Properties predicted by machine learning for known or invented materials:

| Formula | Symmetry | System | Method | Remark | Result |
|---|---|---|---|---|---|
| calcium thiosilicate (Ca₂SiS₄) | P2₁/m | (101̄) facet | ML-r²SCAN+rVV10 | - | ionization potential 5.0 eV |
| Ba11Sr2CaV3 | Pmmm | - | ML-r2SCAN meta-GGA | - | plasma frequency 1.2 eV |
| Tl5NpI8 | Cmmm | - | ML-r²SCAN+U+rVV10 | - | hole mass 3.0 m_e |
| (Ho,Ta)Ox-inserted amorphous SiO₂/HfO₂ (inserted cations: 75% Ho, 25% Ta) | - | - | ML-r2SCAN meta-GGA | a learned potential made the glass; this method failed a lab check; the HfO2 is largely crystalline | threshold shift -0.23 V |
| amorphous Si-Zr-Ti-O-N (cation ratio Si:Zr:Ti = 58:28:14, N/(N+O) = 0.49) | - | - | ML-r²SCAN with HSE06's shift | a learned potential made the glass; this method failed a lab check | estimated Tauc gap 3.4 eV |
| MgB₂C₂ | Pnnm | (110) facet, from the bulk band edges | ML-HSE06 hybrid DFT | - | ionization potential 3.9 eV |
| Li₃Y₃Sc₃Ti₂Ag₃S₁₆ | C2/c | - | ML-r2SCAN meta-GGA | - | hole mass 0.8 m_e |
| Be(0001)/BaF₂(111) contact | - | - | ML-r²SCAN+rVV10 with HSE06 band edges | this method failed a lab check | electron barrier 3.2 eV |
| amorphous CoHfFe (atomic ratio Co:Hf:Fe = 70:20:10) | - | - | ML-r2SCAN meta-GGA | a learned potential made the glass; the modulus is about 15% above a fully relaxed glass's | Young's modulus 145 GPa |
| YIn₃–Si(111) interface, with N segregation | - | - | ML-r2SCAN meta-GGA | - | interface energy 0.2 J/m² |
| ZrNd₂V₂O₆ | P2₁ | - | ML-r²SCAN+U | - | bulk modulus 158 GPa |
| HgZn₂Te₂O | Cc | (010) facet, from the bulk band edges | ML-HSE06 hybrid DFT | - | ionization potential 5.6 eV |
| BiMg3I3 | I4132 | - | ML-r²SCAN+rVV10 | - | mean electron effective mass 0.3 electron masses |
| HfTe₂/monolayer ZrS₃ junction | - | - | ML-r²SCAN+rVV10 with HSE06 band edges | this method failed a lab check | electron barrier 0.3 eV |
| TiN(110)/monolayer PdS₂ junction | - | - | ML-r²SCAN+rVV10 | - | unrelaxed work of separation 2.5 J/m² |
| amorphous Co–H (93 at.% Co and 7 at.% H, ρ = 2.249 g/cm³) | - | - | ML-r²SCAN+rVV10 | a learned potential made the glass | formation energy 0.2 eV/atom |
| Pnma NdRhO3(100) on Pca21 HfO2(100) | - | - | ML-r²SCAN+rVV10 with HSE06 band edges | 4f levels left out | valence offset (film less substrate) 1.7 eV |
| Hf₇YIr₈ | P4/ncc | (221) facet | ML-DFT (PBEsol) | - | surface energy 2.0 J/m² |
| Au(001) on LaB6(111) (calcium hexaboride structure) | - | - | ML-r²SCAN+rVV10 | this method failed a lab check | work of separation 1.8 J/m² |
| YSc5Ag4 | P4/mmm | - | ML-r2SCAN meta-GGA | - | shear modulus 33 GPa |
| Er(0001)/AlF₃(101̄1) | - | - | ML-r²SCAN+rVV10 | this method failed a lab check | work of separation 1.8 J/m² |
| monolayer HfSe2 on Hf(10-10) | - | - | ML-r²SCAN+rVV10 | - | unrelaxed work of separation 2.0 J/m² |
| amorphous SrLaOx (Sr:La = 62:38) | - | - | ML-r2SCAN meta-GGA | a learned potential made the glass | static dielectric constant 18 |
| GePo | Fm3̄m | - | ML-HSE06 with spin-orbit coupling | - | estimated band gap 0.0 eV |
| Na4AgF5 | Immm | - | ML-HSE06 hybrid DFT | - | estimated band gap 3.8 eV |
| barium azide (Ba(N₃)₂) | P2₁/m | - | ML-DD-RSH-CAM with spin-orbit coupling | - | estimated band gap 7.1 eV |
| CsKZnI₄ | P2₁/m | (110) facet | ML-r2SCAN meta-GGA | - | surface energy 0.1 J/m² |
| CoAl(111)/CaNb₂O₄(010) contact | - | - | ML-r²SCAN+rVV10 with HSE06 band edges | this method failed a lab check | electron barrier 2.1 eV |
| amorphous silicon hafnium oxide (Si₀.₈₇Hf₀.₁₃O₂) | - | - | ML-r²SCAN+rVV10 | a learned potential made the glass | Young's modulus 69 GPa |
| Al₃Y on top of HfO₂ | - | - | ML-r2SCAN meta-GGA | a learned potential made the glass | unrelaxed work of separation 2.2 J/m² |
| MnAgO₄ | P1 | (110) facet, from the bulk band edges | ML-HSE06 hybrid DFT | - | ionization potential 7.9 eV |
| Al₂WO₆ | Pmn2₁ | - | ML-r2SCAN meta-GGA | - | electronic permittivity 4.4 |